Within an ML model of a dielectric-dependent hybrid with spin–orbit coupling, β-AlGaO3/β-Al1.5In0.5O3 on β-Al0.5Ga1.5O3(−201) (remark: this method failed a lab check) is found to have a barrier height for electrons going from β-AlGaO<sub>3</sub> to β-Al<sub>1.5</sub>In<sub>0.5</sub>O<sub>3</sub> of 0.09 eV. β-Al0.5Ga1.5O3/β-Al0.75In0.5Ga0.75O3 on β-Al1.25Ga0.75O3(−201) was studied in an ML model of a dielectric-dependent hybrid with spin–orbit coupling (remark: this method failed a lab check), where its barrier height for electrons going from β-Al<sub>0.5</sub>Ga<sub>1.5</sub>O<sub>3</sub> to β-Al<sub>0.75</sub>In<sub>0.5</sub>Ga<sub>0.75</sub>O<sub>3</sub> equals -0.30 eV. Within an ML model of a dielectric-dependent hybrid with spin–orbit coupling, the β-(In<sub>0.125</sub>Ga<sub>0.875</sub>)<sub>2</sub>O<sub>3</sub>–β-(Al<sub>0.625</sub>Ga<sub>0.375</sub>)<sub>2</sub>O<sub>3</sub> heterointerface on β-Ga<sub>2</sub>O<sub>3</sub>(001) (remark: this method failed a lab check) is found to have a barrier height for electrons going from β-In<sub>0.25</sub>Ga<sub>1.75</sub>O<sub>3</sub> to β-Al<sub>1.25</sub>Ga<sub>0.75</sub>O<sub>3</sub> of 1.25 eV. the β-AlGaO<sub>3</sub>–β-(Al<sub>0.75</sub>In<sub>0.25</sub>)<sub>2</sub>O<sub>3</sub> heterointerface on β-Al<sub>1.25</sub>Ga<sub>0.75</sub>O<sub>3</sub>(001) was studied in an ML model of a dielectric-dependent hybrid with spin–orbit coupling (remark: this method failed a lab check), where its barrier height for electrons going from β-AlGaO<sub>3</sub> to β-Al<sub>1.5</sub>In<sub>0.5</sub>O<sub>3</sub> equals -0.26 eV. Within an ML model of a dielectric-dependent hybrid with spin–orbit coupling, β-Al1.25In0.5Ga0.25O3/β-Al1.5In0.5O3 on β-Al0.75Ga1.25O3(010) (remark: this method failed a lab check) is found to have a barrier height for electrons going from β-Al<sub>1.25</sub>In<sub>0.5</sub>Ga<sub>0.25</sub>O<sub>3</sub> to β-Al<sub>1.5</sub>In<sub>0.5</sub>O<sub>3</sub> of 0.45 eV. Within an ML model of a dielectric-dependent hybrid with spin–orbit coupling, the BaSn<sub>0.5</sub>Ge<sub>0.5</sub>O<sub>3</sub>–Sr<sub>0.5</sub>Pb<sub>0.5</sub>ZrO<sub>3</sub> heterointerface on SrTiO<sub>3</sub>(001) (remark: this method failed a lab check) is found to have a barrier height for electrons going from BaSn<sub>0.5</sub>Ge<sub>0.5</sub>O<sub>3</sub> to Sr<sub>0.5</sub>Pb<sub>0.5</sub>ZrO<sub>3</sub> of 3.08 eV. Within an ML model of a dielectric-dependent hybrid with spin–orbit coupling, the Ba<sub>0.5</sub>Pb<sub>0.5</sub>SnO<sub>3</sub>–KNbO<sub>3</sub> heterointerface on BaSnO<sub>3</sub>(001) (remark: this method failed a lab check) is found to have a barrier height for electrons going from Ba<sub>0.5</sub>Pb<sub>0.5</sub>SnO<sub>3</sub> to KNbO<sub>3</sub> of -0.06 eV. K0.5Na0.5NbO3/PbTiO3 on BaTiO3(001) was studied in an ML model of a dielectric-dependent hybrid with spin–orbit coupling (remark: this method failed a lab check), where its barrier height for electrons going from K<sub>0.5</sub>Na<sub>0.5</sub>NbO<sub>3</sub> to PbTiO<sub>3</sub> equals 0.41 eV.